| formula | theory | remark | valence band lineup (first layer measured from the second layer) [eV] |
|---|---|---|---|
| Zn0.4375Mg0.5625Se0.4375Te0.5625/InPSb (Sb fraction 0.125) heterojunction on ZnTe(001) | ML-HSE06 with spin–orbit coupling | this method failed a lab check | -0.6 |
| AlPSb (Sb fraction 0.5625)/Al0.3125Ga0.6875As0.9375Sb0.0625 heterojunction on InP(001) | ML-HSE06 with spin–orbit coupling | this method failed a lab check | -0.1 |
| GaAsSb (Sb fraction 0.75)/GaAsSb (Sb fraction 0.5625) heterojunction on MgSe0.9375Te0.0625(001) | ML-HSE06 with spin–orbit coupling | this method failed a lab check | 0.1 |
| AlGaP (Al fraction 0.5)/HgZnS (Hg fraction 0.1875) heterojunction on Ge(110) | ML-HSE06 with spin–orbit coupling | this method failed a lab check | 0.7 |
| Si0.53125Ge0.4375Sn0.03125/Si0.875Sn0.125 on Ge(110) | ML-HSE06 with spin–orbit coupling | this method failed a lab check | 0.1 |
| ZnCdSe (Zn fraction 0.375)/AlGaAs (Al fraction 0.25) heterojunction on GaAs(001) | ML-HSE06 with spin–orbit coupling | this method failed a lab check | -0.6 |
| InAlP (In fraction 0.9375)/In0.1875Al0.8125As0.625Sb0.375 heterojunction on Al0.75Ga0.25As(001) | ML-HSE06 with spin–orbit coupling | this method failed a lab check | -0.6 |
| In0.125Ga0.875As0.125Sb0.875/InAlAs (In fraction 0.9375) heterojunction on GaSb(001) | ML-HSE06 with spin–orbit coupling | this method failed a lab check | 0.6 |